The following values are all machine-learning estimates of the named functional's results, rather than calculations or measurements. Some random noise has been added.

The ML-estimated HSE06 number for the total cluster binding energy of a monovacancy with two B and one Si substituted in its first shell in diamond-cubic germanium (Fd-3m) (remark: all defects neutral) is 0.49 eV.
Note on Fe in an interstitial position neighboring a native O interstitial in HfZrO$_4$ (Pc, an ordered alloy): binding energy for neutral pair from neutral constituents (positive = bound) with ML-estimated HSE06 is about 4.1 eV.
We consider a cluster of one B and one Al substituted next to a vacancy in diamond-cubic Ge, for which the ML-estimated HSE06 total complex binding energy (summed formation energies of the neutral constituents minus that of the neutral cluster) is 0.9 eV.
For a complex of a substitutional Ag impurity at the Ge site and a substitutional S impurity at the Si site in zinc-blende Si$_{0.5}$Ge$_{0.5}$ (F$\bar{4}$3m, ordered alloy), we find the ML-estimated HSE06 binding energy E$_b$ for neutral defects (positive = bound) to be 1.98 eV.
For the incremental binding energy (separate cluster and interstitial minus the combined complex, all neutral) for a vacant site bordered by two Sb in substitutional positions in diamond cubic silicon after capturing Hf at an interstitial site, the ML-estimated HSE06 value is 2.3 eV.
Entry for interstitial Al at the germanium (100) face beneath a layer of a-Zr0.8Sc0.2O1.9 (remark: an idealized interface; a learned potential made the glass): ML-estimated r2SCAN solute segregation energy (energy with the dopant at its preferred interface site less that with it in the semiconductor) = -4.57 eV.
The ML-estimated HSE06 prediction for the E$_{bind}$ (neutral pair from neutral constituents, energy released on pairing) of Ag replacing Sn paired with a H interstitial defect (Ag$_{\mathrm{Sn}}$–H$_{\mathrm{i}}$) in cassiterite (tin dioxide) is about 2.6 eV.
Q: What is the ML-estimated r2SCAN+rVV10 relaxed interfacial work of separation for the copper (001)/dimolybdenum carbide (111) interface with Cl at a dose of 1.0e15 cm^-2 (remark: this method has passed no lab check, and failed one on pairs that react)? A: about 1.1 J/m2.
Estimated E_bind (isolated defects minus complex) for neutral pair from neutral constituents for a complex of an interstitial Pd atom and Li on the Si site (Pdᵢ–Li_Si) in beta-Si₃N₄ (ML-estimated HSE06): 5.29 eV.
We report the ML-estimated r2SCAN+rVV10 relaxed separation work for indium (101) on polar orthorhombic hafnia-type hafnium oxide (100) with O at a dose of 7.9e14 cm^-2 trapped beneath the film (remark: this method failed a lab check: a work of adhesion's change between two substrates) as 1.6 J/m2.
